According to ML-DFT (r2SCAN), ScBaZnSn (space group Pmmm) has a CIE 1976 lightness of 75.9.
According to ML-DFT (r2SCAN), orthorhombic In15FeSi2 (space group Immm, No. 71) has a CIE 1976 lightness of 90.7.
At the ML-r2SCAN+rVV10 level, monoclinic La6PbIn3S2 (space group C2/m, No. 12) shows a CIE 1976 lightness of 72.3.
At the ML-DFT (r2SCAN) level, monoclinic Fe3Hf2SnSe6 (space group C2/m, No. 12) shows a CIE 1976 lightness of 69.2.
At the ML-DFT (r2SCAN) level, tetragonal DyNi9In2 (space group I4/mmm, No. 139) shows a CIE 1976 lightness of 83.2.
According to ML-DFT (r2SCAN), cubic TiIrPtZn (space group F-43m, No. 216) has a CIE 1976 lightness of 74.7.
According to ML-DFT (r2SCAN), monoclinic Ba3Zn4Ge2 (space group C2/m, No. 12) has a CIE 1976 lightness of 71.5.
At the ML-DFT (r2SCAN) level, rhombohedral Sn2Ir3Cu (space group R-3m, No. 166) shows a CIE 1976 lightness of 79.8.
At the ML-DFT (r2SCAN) level, Au3Ni2Zn9 (space group Immm) shows a CIE 1976 lightness of 82.3.
According to ML-r2SCAN+rVV10, orthorhombic La5Pb2Sb2 (space group Cmce, No. 64) has a CIE 1976 lightness of 70.1.
According to ML-DFT (r2SCAN), orthorhombic Sr3Ru4In4 (space group Immm, No. 71) has a CIE 1976 lightness of 80.6.
At the ML-DFT (r2SCAN) level, PuGaAg15Rh2 (space group P-6m2) shows a CIE 1976 lightness of 86.1.
According to ML-DFT (r2SCAN), cubic HfNi2Cd3 (space group Fd-3m, No. 227) has a CIE 1976 lightness of 79.6.
At the ML-DFT (r2SCAN) level, cubic TiIn2Cu2Ni2Sn (space group F-43m, No. 216) shows a CIE 1976 lightness of 76.5.
At the ML-DFT (r2SCAN) level, Hf4Sn5Ga2 (space group P2/m) shows a CIE 1976 lightness of 79.6.
According to ML-DFT (r2SCAN), Ca2Au2In (space group Immm) has a CIE 1976 lightness of 87.1.
According to ML-DFT (r2SCAN), tetragonal SrPdSb5 (space group P4/mmm, No. 123) has a CIE 1976 lightness of 85.8.
At the ML-DFT (r2SCAN) level, orthorhombic Ag8Ge3Te10 (space group Cmmm, No. 65) shows a CIE 1976 lightness of 64.5.
At the ML-DFT (r2SCAN) level, tetragonal Mg3Ag4SnS8 (space group I4/mmm, No. 139) shows a CIE 1976 lightness of 48.5.
At the ML-DFT (r2SCAN) level, Sc6Be6GaNi2Pt2 (space group P1) shows a CIE 1976 lightness of 78.4.
According to ML-DFT (r2SCAN), Ca2Pd2Mg (space group Fdd2) has a CIE 1976 lightness of 81.6.
According to ML-DFT (r2SCAN), monoclinic Tm2Zr12V2Si2C3 (space group P21/m, No. 11) has a CIE 1976 lightness of 75.4.
At the ML-DFT (r2SCAN) level, trigonal Y3Rh2Pt (space group P-3m1, No. 164) shows a CIE 1976 lightness of 73.6.
According to ML-DFT (r2SCAN), Sc2AsPt (space group R3m) has a CIE 1976 lightness of 70.8.
At the ML-DFT (r2SCAN) level, orthorhombic Ca3AuGa2 (space group Cmmm, No. 65) shows a CIE 1976 lightness of 82.5.
At the ML-DFT (r2SCAN) level, hexagonal Mg3Cu4Ge2 (space group P-62m, No. 189) shows a CIE 1976 lightness of 82.4.
According to ML-DFT (r2SCAN), CaAgAu2Zn4 (space group R-3m) has a CIE 1976 lightness of 89.6.
According to ML-DFT (r2SCAN), Ag2Au6Zn3 (space group C2/m) has a CIE 1976 lightness of 90.9.
According to ML-DFT (r2SCAN), orthorhombic La2CoPd (space group Amm2, No. 38) has a CIE 1976 lightness of 79.5.
According to ML-DFT (r2SCAN), orthorhombic Ca2Zn2Al (space group Immm, No. 71) has a CIE 1976 lightness of 86.1.
At the ML-DFT (r2SCAN) level, Sc4PtNi2Fe (space group R-3m) shows a CIE 1976 lightness of 72.3.
At the ML-DFT (r2SCAN) level, orthorhombic Ir4CuH3 (space group Pmmm, No. 47) shows a CIE 1976 lightness of 83.2.